Surrogate-model predictions

When Pmmn Ag3Sn(021) on P6/mmm ZrB2(10-11) is calculated with ML-r2SCAN+rVV10, the work of separation (WoS) is 2.1 J/m².

When scheelite-type HfGeO4 (001) on top of cubic InSb (100) is calculated with ML-r2SCAN+rVV10, the work of separation (WoS) is 0.4 J/m².

When tetragonal Mn2Au (001) on top of bcc Cs (100) is calculated with ML-r2SCAN+rVV10, the work of separation (WoS) is 0.9 J/m².

When β-Ta2N (0001) on top of hexagonal Be (0001) is calculated with ML-r2SCAN+rVV10, the work of separation (WoS) is 4.7 J/m².

When Cmcm Zr3AlN(001) on P-3m1 Sc2C(0001) is calculated with ML-r2SCAN+rVV10, the work of separation (WoS) is 2.6 J/m².

When tetragonal TiAl (110) on top of MAX-phase Zr2InN (0001) is calculated with ML-r2SCAN+rVV10, the work of separation (WoS) is 3.8 J/m².

We ran ML-r2SCAN+rVV10 on Pt(111) on BiOCl(001) (matlockite structure) (remark: this method failed a lab check: a work of adhesion's change between two substrates) and found that its interfacial cleavage energy is 0.5 J/m².

We ran ML-r2SCAN+rVV10 on tetragonal NaMgAs (101) on top of trigonal CaMg2As2 (10-11) and found that its work of separation (WoS) is 1 J/m².

We ran ML-r2SCAN+rVV10 on Fm-3m K2PdCl6(111) on P-62m CaAgP(0001) and found that its work of separation (WoS) is 1.4 J/m².

We ran ML-r2SCAN+rVV10 on cubic RbAu (100) on top of orthorhombic BaTiO3 (100) and found that its work of separation (WoS) is 0.7 J/m².

When P-3m1 PtSe2(0001) on Ccce AuSn4(001) is calculated with ML-r2SCAN+rVV10, the work of separation (WoS) is 0.5 J/m².

We ran ML-r2SCAN+rVV10 on Pm-3m TmIn3(100) on Fm-3m BaO(100) (remark: this method failed a lab check: work of separation) and found that its work of separation (WoS) is 0.8 J/m².